{"formula": "CsTlCoCl4", "sg": "P21/m, no. 11", "xc": "ML-r2SCAN+U+rVV10", "electron effective mass [m0]": 26}
{"formula": "ordered Cs0.2K0.8Cl", "sg": "Immm, no. 71", "xc": "ML-r2SCAN+rVV10", "electron effective mass [m0]": 0.5}
{"formula": "ZrW2O8", "sg": "P21, no. 4", "xc": "ML-r2SCAN+rVV10, without spin-orbit coupling, over all directions", "electron effective mass [m0]": 1.5}
{"formula": "ordered In0.5Ga0.5F3", "sg": "P-31c, no. 163", "xc": "ML-r2SCAN+U", "electron effective mass [m0]": 0.5}